Estimates from a network trained on simulations for known or invented materials (not simulated directly)

formula & symmetry & theory & plasma frequency [eV] \\
\hline
ZnGaSb2 & #122 & ML-r2SCAN+rVV10 & 4.46 \\
Ni3Zn & P63/mmc & ML-DFT (r2SCAN) & 4.71 \\
TaTi2Os3Pt16 & #5 & ML-DFT (r2SCAN) & 2.76 \\
Hf4Al2Bi3Au3 & #69 & ML-DFT (r2SCAN) & 3.24 \\
La2GeZn3 & #166 & ML-DFT (r2SCAN) & 3.76 \\
ZrFeNi7P4 & #136 & ML-DFT (r2SCAN) & 2.12 \\
LiAg3PdAuO7 & #10 & ML-DFT (r2SCAN) & 1.86 \\
AuGe2SiP4 & #24 & ML-DFT (r2SCAN) & 2.65 \\
MnCo5Al6 & #65 & ML-DFT (r2SCAN) & 3.46 \\
Ba2IrAgPd6 & #174 & ML-DFT (r2SCAN) & 2.48 \\
BaLa3Al3Ge4Mo & P23 & ML-DFT (r2SCAN) & 1.41 \\
Ta2PtN & Cmcm & ML-DFT (r2SCAN) & 4.19 \\